Machine-learning estimates, not calculations

According to ML-r2SCAN+rVV10, the hexagonal hafnium(10-10)/cubic yttrium antimonide (100) interface has a work of separation W_sep of 2.05 J/m2.

According to ML-r2SCAN+rVV10, Immm CsS(011) on R-3m MgCN2(01-12) has a work of separation W_sep of 0.26 J/m2.